In place of calculations or measurements, all entries below give a machine-learned model's estimate of what the named method would yield. Some random noise has been added.

If you need the total neutral-cluster binding energy for a vacant site bordered by two S and one Ga in substitutional positions in diamond cubic Si (#227), estimated HSE gives 7.0 eV.
The estimated HSE prediction for the pair binding energy for neutral defects (> 0 is attractive) of a defect pair of substitutional Mn on the Mg site and C in an interstitial position (Mn_Mg–C_i) in B1 magnesium oxide is 5.92 eV.
With estimated HSE, the association energy (neutral defects, energy cost of separating the pair) for Cr at the Ge position complexed with an interstitial H atom (Cr_Ge–H_i) in zinc-blende Si0.5Ge0.5 (F-43m, ordered alloy) is 2.5 eV.
The sequential binding energy (energy with which the preformed neutral cluster holds one further neutral interstitial) for diamond cubic elemental silicon containing a single cobalt interstitial attached to the vacancy-centred CV cluster, according to estimated HSE, is 4.14 eV.
For a vacant site bordered by four C in substitutional positions in diamond-cubic Ge with one cobalt atom in an interstitial position attached, estimated HSE gives the interstitial binding energy (relative to the existing neutral cluster and a distant neutral interstitial, positive if bound) as about 1.88 eV.
As for sulfur substituting for Si at the ZrGe (FeB type)/SiGe(110) interface (remark: an idealized interface), the segregation energy (final minus initial energy as the dopant leaves the semiconductor interior for the best interface site) with estimated r²SCAN comes out at about -2.44 eV.
The estimated r²SCAN data give the relaxed work of separation (cost per unit area of detaching the film, with the impurity on the more favourable face) for SrO(110) covered first with an amount of boron equivalent to 1.08 ML and then with Sn(100) (remark: not checked against measurements) as about 0.9 J m-2.
In the estimated HSE description of a substitutional Na dopant complexed with a substitutional Zr dopant in silicon, the binding energy (positive if they attract) (between neutral defects) is 2.5 eV.
For the binding energy (positive if they attract) (between neutral defects) of Cu-site P next to O-site Te in dicopper oxide (Pn-3m), estimated HSE yields about 0.32 eV.
